Formula	Theory	Remark	Energy of formation ΔEf [eV per atom]
amorphous Sn79Si19La2 oxide	ML-r2SCAN+rVV10	a learned potential made the glass	-1.96